Surrogate-model predictions

Formula  Theory  Remark  W$_{sep}$ [J m⁻²]
cubic HoTe(100) on top of α-Th(110)  ML-estimated r2SCAN+rVV10  -  1.4
tetragonal TiAlN$_2$(001) [rock salt (100)] on top of NaCl-type InTe(100)  ML-estimated r2SCAN+rVV10  -  1.3
trigonal Ti$_2$O(0001) on top of tetragonal Ba$_4$As$_2$O(001)  ML-estimated r2SCAN+rVV10  this method failed a lab check: work of separation  1.5
P3121 GeO2(10-10) on P2/c GdTaO4(001)  ML-estimated r2SCAN+rVV10  -  2.5